Machine-learning estimates, not calculations

crystal & symmetry & system & functional & remark & result \\
\hline
HfO2 & Pca21 & migration of interstitial Se, polar orthorhombic, charge 0 & ML-HSE06 & - & kinetic barrier to long-range diffusion 1.07 eV \\
4H-SiC & P63mc & one B atom in place of a host C atom directly beside a single N interstitial & surrogate HSE06 & shallow levels aren't counted & ε(0/-1) referenced to the valence band edge 2.34 eV \\